Surrogate-model predictions

ferroelectric orthorhombic HfO2, nearest-neighbour configuration of substitutional Y on the Hf site and the O_i defect; ML-HSE06; binding energy (attraction positive) for Y_Hf(0) + O_i(+2) → Y_Hf–O_i(+2): 0.67 eV
bixbyite In2O3, Sn substituting for In next to a Te_O substitution; ML-predicted HSE06; binding energy (positive if they attract) (Sn_In(+1) + Te_O(0) → Sn_In–Te_O(+1)): 0.07 eV
monoclinic ZrO2, single Be atom replacing Zr next to substitutional Ta on the Zr site; ML-estimated HSE06; binding energy associated with Be_Zr(-2) + Ta_Zr(0) → Be_Zr–Ta_Zr(-2): 0.18 eV
beta-SiC, O at a site normally held by C as a nearest neighbour of the S_Si substitutional defect; ML-HSE06; neutral-state association energy: 2.5 eV
InGaZnO4 in P2/m, nearest-neighbor pair of tungsten on the zinc site and a tantalum atom occupying an indium site, an ordered alloy; ML-HSE06; binding energy (positive if they attract) (Ta_In(+2) + W_Zn(+2) → Ta_In–W_Zn(+4)): -0.95 eV
wurtzite GaN in P63mc, Ag_Ga-Al_Ga complex; ML-predicted HSE06; binding energy for Ag_Ga(0) + Al_Ga(0) → Ag_Ga–Al_Ga(0): 0.07 eV
diamond cubic Si in Fd-3m, Pd substituting for Si next to a K interstitial; estimated HSE06; energy released by the reaction Pd_Si(-1) + K_i(+1) + e⁻ → Pd_Si–K_i(-1): 0.76 eV
bulk 2H-MoS2, As at a site normally held by Mo directly beside the P_S substitutional defect; ML-HSE06; binding energy (positive if they attract) (As_Mo(-1) + P_S(-1) → As_Mo–P_S(-2)): -0.26 eV
diamond-cubic Ge, Sn on the Ge site beside Mg replacing a Ge atom; ML-HSE06; binding energy at E_F = the conduction band's bottom: -0.1 eV
bulk 2H-WS2, 1NN complex of an extra Ni atom between lattice sites with the S monovacancy; ML-estimated HSE06; pair binding energy for a Fermi level at the conduction band's bottom: 1.06 eV
HfZrO4 in Pc, complex of Lu occupying one Zr site and a single B atom replacing Hf at nearest-neighbour separation, an ordered alloy; ML-predicted HSE06; pair binding energy for a Fermi level at mid-gap: 0.17 eV
GaSb-I, extra, interstitial Be atom next to a N atom at an interstitial site; estimated HSE06; pair binding energy for a Fermi level at the valence band's top: 1.03 eV
w-AlN, As on N's site next to Ca on Al's site; ML-predicted HSE06; binding energy of the 0 complex: 0.82 eV